Values estimated by a neural network for known or invented materials (not first-principles results)

When Ba3Al2As4 (space group Pnnm) is calculated with ML-r2SCAN+rVV10, the distance to the next conduction band is 0.08 eV.

When CsNdS2 (space group R-3m, rhombohedral) is calculated with ML-r2SCAN+rVV10, the Young's modulus is 65 GPa.

We ran ML-DFT (r2SCAN) on SrY3In8Sn3Pt3 (space group Cmcm, orthorhombic) and found that its states at Fermi level is 0.357 per eV per atom.

We ran ML-DFT (r2SCAN) on Ca3Mg3In3Si8 (space group Pnma, orthorhombic) and found that its highest phonon frequency is 402 cm-1.

When MnNBr3 (space group P212121) is calculated with ML-DFT (r2SCAN), the hole density of states mass is 5.2 m_e.

We ran ML-r2SCAN+U on BeNiO2 (space group Fdd2, orthorhombic) (at 300 K) and found that its tunnelling percent of conductivity is 1.2.

When Sc4AgS2 (space group Cmcm, orthorhombic) is calculated with ML-DFT (r2SCAN), the elastic constant (C11) is 146 GPa.

We ran ML-r2SCAN+rVV10 on Ge4H7N7O4 (space group P-1, triclinic) and found that its distance to the next valence band is 0.091 eV.